Machine-learning estimates, not calculations

With estimated HSE06, we obtain for the nearest-neighbour pair of the C-on-Al substitution and B on the Al sublattice in wurtzite AlN (P63mc) a neutral complex dissociation energy of 0.78 eV. Calculations on the Cu_i-F_i pair in monoclinic ZrO2 (P21/c) with ML-estimated HSE06 yield a binding energy (positive if they attract) (Cu_i(-1) + F_i(-1) → Cu_i–F_i(-2)) of 0.23 eV.